Surrogate-model predictions for possibly hypothetical materials

[ML-r2SCAN meta-GGA] SrSi(PO4)2 (No. 12): maximum IR mode intensity = 2360 km/mol